1. Si2C3H6Br4 in P-1: ML-r2SCAN+rVV10 predicted electronic band gap 4.65 eV